Formula & Space group & Theory & Remark & Result \\
\hline
film of a-Ba$_{0.9}$Ti$_{0.1}$O$_{1.1}$ on 4H-SiC & - & ML-r2SCAN with hybrid band edges & a learned potential made the glass; this method failed a lab check & conduction band offset (CBO, Ba$_{0.9}$Ti$_{0.1}$O$_{1.1}$ relative to 4H-SiC) -0.36 eV \\
Li$_2$BaSe$_2$ & P-3m1 & ML-G0W0 with spin-orbit coupling & - & estimated energy band gap 4.09 eV \\